Rough figures, taken from calculations and perturbed at random

Formula & Space group & System & Functional & Remark & Result \\
\hline
wurtzite AlN & P63mc & complex of Ti substituting for Al and Zr on the Al site & approximate HSE06 & - & charge-neutral pair binding energy 0.77 eV \\
4H-SiC & - & Mg on Si's site next to a vacancy of Si & approximate HSE06 & Mg_Si–v_Si(0) can rearrange into a lower defect; Mg_Si–v_Si can rearrange into a lower defect; v_Si can rearrange into a lower defect & binding energy in the neutral charge state 1.32 eV \\
A-La2O3 & - & strontium replacing a lanthanum atom beside strontium replacing a lanthanum atom & approximate HSE06 & - & fixed-charge binding energy (q = -2) 0.09 eV \\
zircon, ZrSiO4 & - & fluorine in place of one oxygen atom paired with a fluorine atom occupying an oxygen site & approximate HSE06 & the host may rearrange around F_O–F_O(-1); the host may rearrange around F_O(-1) & complex binding energy, F_O(-1) + F_O(0) → F_O–F_O(-1) 0.46 eV \\
beta-Ga2O3 & - & nearest-neighbor pair of an extra, interstitial O atom and In on the Ga site & approximate HSE06 & - & complex binding energy, In_Ga(0) + O_i(0) → In_Ga–O_i(0) -0.3 eV \\
Hf0.5Zr0.5O2 in hafnia's polar orthorhombic form, with Hf and Zr in alternate (001) planes & - & Ga_Hf-W_Hf complex & approximate HSE06 & the host may rearrange around Ga_Hf(+1); a level of Ga_Hf–W_Hf may be missing & Fermi-level-dependent binding energy at the host's own trapped hole's level 0.13 eV \\
crystalline InGaZnO4, with Ga and Zn ordered in rows & - & nearest-neighbour pair of N on the O sublattice and Li occupying one Zn site & approximate HSE06 & Li_Zn–N_O(+4) has rearranged away from the named sites; Li_Zn–N_O(+4) may not be converged; N_O(+4) may not be converged & association energy for Li_Zn(0) + N_O(+4) → Li_Zn–N_O(+4) 0.94 eV \\
zinc-blende InP & - & nearest-neighbour configuration of a vacancy on the In sublattice and a single Sn atom replacing In & approximate HSE06 & Sn_In–v_In(+1) can rearrange into a lower defect; Sn_In–v_In can rearrange into a lower defect; v_In(0) can rearrange into a lower defect; the host may rearrange around v_In(0); v_In can rearrange into a lower defect & binding energy of the complex formed via Sn_In(+1) + v_In(0) → Sn_In–v_In(+1) -0.32 eV \\
cubic BAs & - & vacancy of As next to a vacancy of B & approximate HSE06 & v_As–v_B can rearrange into a lower defect; v_As(0) can rearrange into a lower defect & binding energy (positive if they attract) (between neutral defects) 2.13 eV \\
polar orthorhombic HfO2 & - & Si on Hf's site next to a vacancy of Hf & approximate HSE06 & the host may rearrange around Si_Hf–v_Hf(0); v_Hf(0) can rearrange into a lower defect; the host may rearrange around v_Hf(0); v_Hf can rearrange into a lower defect & complex binding energy with E_F at the host's own trapped hole's level 0.78 eV \\
wurtzite GaN & P63mc & Cd_Ga-F_i complex & approximate HSE06 & Cd_Ga–F_i can rearrange into a lower defect; F_i can rearrange into a lower defect & reaction energy gain for Cd_Ga(-1) + F_i(0) → Cd_Ga–F_i(-1) 0.32 eV \\
bulk 2H-WSe2 & - & vacant W site as a nearest neighbour of the V_Se defect & approximate HSE06 & - & binding energy (Fermi level at the valence band's top) 2.26 eV \\
h-BN & P63/mmc & first-neighbour pair formed by O substituting for N and a single B vacancy & approximate HSE06 & v_B can rearrange into a lower defect & neutral complex dissociation energy 6.04 eV \\
silicon & - & Ga on Si's site next to interstitial C & approximate HSE06 & - & binding energy (positive if they attract) (between neutral defects) 0.95 eV \\
orthorhombic Si2N2O & - & F on the O site next to P at a Si site & approximate HSE06 & - & fixed-charge binding energy (q = +2) -1.02 eV \\
quartz-type GeO2 & - & Y in place of one Ge atom beside F substituting for O & approximate HSE06 & Y_Ge can rearrange into a lower defect & energy lowering upon pairing, F_O(-1) + Y_Ge(-1) → F_O–Y_Ge(-2) 0.08 eV \\
2H-MoS2 & P63/mmc & first-neighbour pair formed by a vacancy left by a missing S atom and a single F atom replacing S & approximate HSE06 & F_S–v_S(+1) has its parts in two layers & binding energy associated with F_S(+1) + v_S(0) → F_S–v_S(+1) 0.25 eV \\
cubic Y2O3 & Ia-3 & interstitial hydrogen beside nitrogen substituting for oxygen & approximate HSE06 & - & energy gain upon N_O(+3) + H_i(+1) → N_O–H_i(+4) -0.9 eV \\
zinc-blende GaAs & - & Se atom occupying an As site next to substitutional Se on the As sublattice & approximate HSE06 & - & charge-conserving binding energy for Se_As(+1) + Se_As(+1) → Se_As–Se_As(+2) -0.4 eV \\
m-ZrO2 & - & nearest-neighbor pair of substitutional niobium on the zirconium sublattice and gallium replacing a zirconium atom & approximate HSE06 & the host may rearrange around Ga_Zr–Nb_Zr(+2); the host may rearrange around Ga_Zr(+1) & pair binding energy (Ga_Zr(+1) + Nb_Zr(+1) → Ga_Zr–Nb_Zr(+2)) 0.54 eV \\
β-Si3N4 & - & B on Si's site next to interstitial H & approximate HSE06 & - & binding energy of the complex formed via B_Si(-1) + H_i(+1) → B_Si–H_i(0) 0.79 eV \\
α-Al2O3 & R-3c & Hf on Al's site next to Mg on Al's site & approximate HSE06 & - & energy gain upon Hf_Al(+1) + Mg_Al(-1) → Hf_Al–Mg_Al(0) -0.04 eV \\
bixbyite In2O3 & - & Hf-on-In substitution adjacent to Mg occupying one In site & approximate HSE06 & - & fixed-charge binding energy for Hf_In(+1) + Mg_In(-1) → Hf_In–Mg_In(0) 0.66 eV \\
wurtzite ZnO & P63mc & V_Zn-V_Zn pair & approximate HSE06 & v_Zn–v_Zn(-4) may not be converged & equilibrium binding energy at the conduction band's bottom -1.6 eV \\